Rough figures, taken from calculations and perturbed at random.

With approximate hybrid DFT (HSE06), the conduction band offset (In0.5Al0.5P less In0.5Ga0.5P) for the interface between In0.5Al0.5P and the In0.5Ga0.5P(001) substrate is about 0.16 eV.
Question: For the Al0.5Ga0.5As/GaAs(001) heterostructure with an interfacial As atom replaced by Bi (1.56×10¹⁴ per cm²), what is the partition energy (inside Al0.5Ga0.5As less inside GaAs) in approximate hybrid DFT (HSE06)? Answer: about 0.08 eV.
Question: For a complex of an arsenic substitutional on silicon and a beryllium substitutional on silicon in 4H-silicon carbide (remark: at or just beyond a band edge in HSE06), what is the transition level above valence band (+1/0) in approximate hybrid DFT (HSE06)? Answer: about 0.0 eV.
In approximate hybrid DFT (HSE06), the transition level above valence band (+2/+1) associated with a carbon monovacancy in zinc blende silicon carbide is about 1.8 eV.
System: N on O's site next to Ti on Zr's site in monoclinic ZrO2 (P21/c); functional: approximate hybrid DFT (HSE06); binding energy (positive if they attract) (between neutral defects): 0.63 eV.
Checked the approximate HSE06 (Ansatz, unrelaxed) shift of the electron barrier for In_Si at the a-Ti0.33Si0.67/Si contact (plane 2, site 3, 4 Si neighbours, sample 4) and got about 0.66 eV.
Entry for a complex of a gallium substitutional on aluminum and a nitrogen substitutional on oxygen in θ-aluminum oxide (C2/m): approximate DFT (r2SCAN) lowest energy found relative to the nearest pair (charge -1, 3.42 Å apart) = 0.17 eV.
The approximate hybrid DFT (HSE06) prediction for the segregation energy (from the interior of GaAs) of an interstitial F atom at the GaAs-on-Ge(001) interface (1.55×10¹⁴ per cm²) is -0.27 eV.
The binding energy (positive if they attract) (O_N(+1) + H_i(-1) → O_N–H_i(0)) that approximate hybrid DFT (HSE06) assigns to O on N's site next to interstitial H in BN (F-43m) is about 2.8 eV.
For a complex of a gallium substitutional on tin and an indium substitutional on tin in rutile tin dioxide, approximate hybrid DFT (HSE06) gives the binding energy (positive if they attract) (Fermi level at the conduction band's bottom) as about -0.45 eV.
For the activation energy of diffusion of vacancy-mediated germanium diffusion on the titanium sublattice in titanium (P6_3/mmc, hcp), approximate DFT (r2SCAN) yields about 2.9 eV.
In approximate DFT (r2SCAN), the segregation energy (from the interior of Ge) associated with Al in place of Ge or Si at the interface of Ge on Si0.25Ge0.75(001) (0.79×10¹⁴ per cm²) (remark: the alloy is an ordered stand-in) is about 0.06 eV.
Question: For interstitial Cl at the Al0.25Ga0.75N/GaN(0001) interface (2.85×10¹⁴ per cm²) (remark: a nearly equal site gives another shift), what is the partition energy (inside Al0.25Ga0.75N less inside GaN) in approximate DFT (r2SCAN)? Answer: 0.19 eV.
We consider Al migration by the vacancy mechanism in Mo (Im-3m, bcc, on Mo's site, paired with a vacancy of Mo), for which the approximate DFT (r2SCAN) vacancy formation energy is about 3.4 eV.
